Machine-learning estimates, not calculations

Compound; Symmetry; Case; Functional; Remark; Result
C; Fd-3m; Sc on C's site next to Si on C's site; ML-predicted DFT-HSE06; -; complex binding energy for neutral pair from neutral constituents (positive if bound) -0.48 eV
antiferrodistortive STO; -; zirconium–vacancy complex (Zr_Sr–V_Sr); surrogate DFT-HSE06; -; complex binding energy for (Zr_Sr–V_Sr)^{+2} formed from Zr_Sr^{+2} + V_Sr^{0} (positive if bound) 0.23 eV
α-germanium; -; hydrogen–titanium complex (H_Ge–Ti_Ge); estimated DFT-HSE06; -; complex binding energy for (H_Ge–Ti_Ge)^{-2} formed from H_Ge^{-3} + Ti_Ge^{0} + h⁺ (positive if bound) 0.47 eV
HZO; Pc, No. 7; lanthanum–sodium complex (La_Hf–Na_i), ordered mixed crystal; ML-predicted DFT-HSE06; shallow levels aren't counted; (0/-2) CTL above the VBM 5.31 eV
CuAu-I ordered InGaAs2; P-4m2, No. 115; titanium–lithium complex (Ti_Ga–Li_i), ordered mixed crystal; ML-estimated DFT-HSE06; -; complex binding energy for (Ti_Ga–Li_i)^{+2} formed from Ti_Ga^{+1} + Li_i^{+1} (positive if bound) -0.3 eV
zinc-blende GaAs; F-43m; F on As's site next to Y on Ga's site; estimated DFT-HSE06; -; complex binding energy for (F_As–Y_Ga)^{+1} formed from F_As^{+1} + Y_Ga^{0} (positive if bound) 1.04 eV
alpha-SnO; P4/nmm; Mg on Sn's site next to a vacancy of Sn; ML-predicted DFT-HSE06; -; complex binding energy for Fermi level in the middle of the gap (positive if bound) 0.36 eV
silicon-I; -; gold–nitrogen complex (Au_Si–N_i); ML-DFT-HSE06; -; complex binding energy for neutral pair from neutral constituents (positive if bound) 1.46 eV